Estimated by a model fitted to DFT

According to ML-predicted r²SCAN+rVV10, cubic VTc(100) on tetragonal Sr$_{2}$Nb$_{5}$O$_{9}$(001) has a work of separation of 4.21 J/m^2. According to ML-predicted r²SCAN+rVV10, the V-terminated cubic perovskite-structured SrVO$_{3}$(001)/Nb(110) interface (remark: this method has passed no lab check, and failed one on pairs that react) has a work of separation of 3.48 J/m^2. At the ML-predicted r²SCAN+rVV10 level, orthorhombic Y$_{3}$Ge$_{5}$(001) on cubic ScRh$_{3}$(100) shows a work of separation of 4.9 J/m^2. According to ML-predicted r²SCAN+rVV10, cubic HoTl(111) on cubic YAg(111) has a work of separation of 2.62 J/m^2. At the ML-predicted r²SCAN+rVV10 level, P6/mmm YCu5(10-10) on P63/mmc Pt2B(0001) shows a work of separation of 4.01 J/m^2. According to ML-predicted r²SCAN+rVV10, cubic Mo$_{3}$Si(100) on hexagonal Sc$_{5}$Si$_{3}$(10$\bar{1}$0) has a work of separation of 3.56 J/m^2. According to ML-predicted r²SCAN+rVV10, the C49-structured HfSi$_{2}$(101)/RuAl(110) interface (remark: this method has passed no lab check, and failed one on pairs that react) has a work of separation of 3.61 J/m^2. At the ML-predicted r²SCAN+rVV10 level, hexagonal Ru(10$\bar{1}$1) on tetragonal TiAlN$_{2}$(001) [rock salt (100)] shows a work of separation of 3.83 J/m^2. At the ML-predicted r²SCAN+rVV10 level, cubic ZrRh$_{3}$(111) on 4H SiC(11$\bar{2}$0) (remark: this method failed a lab check: work of separation) shows a work of separation of 4.28 J/m^2. According to ML-predicted r²SCAN+rVV10, orthorhombic Ni$_{2}$Si(001) on monoclinic ZrTe$_{3}$(001) has a work of separation of 1.32 J/m^2. At the ML-predicted r²SCAN+rVV10 level, tetragonal Cu$_{2}$ZnSnS$_{4}$(100) on tetragonal BaWO$_{4}$(001) shows a work of separation of 0.43 J/m^2. According to ML-predicted r²SCAN+rVV10, cubic Co(111) on orthorhombic BaGeO$_{3}$(001) (remark: this method failed a lab check: work of separation) has a work of separation of 0.72 J/m^2. According to ML-predicted r²SCAN+rVV10, Sr(001) on HfGeO4(001) (scheelite structure) (remark: this method failed a lab check: a work of adhesion's change between two substrates) has a work of separation of 2.23 J/m^2. At the ML-predicted r²SCAN+rVV10 level, P-6m2 LiPd(10-10) on Pm-3m ThRh3(100) shows a work of separation of 3.28 J/m^2. According to ML-predicted r²SCAN+rVV10, cubic ScPt(110) on hexagonal WC(10$\bar{1}$1) has a work of separation of 3.37 J/m^2. At the ML-predicted r²SCAN+rVV10 level, the ZrO$_{2}$(001) (tetragonal zirconia type)/Ca(001) interface (remark: this method failed a lab check: a work of adhesion's change between two substrates) shows a work of separation of 1.53 J/m^2.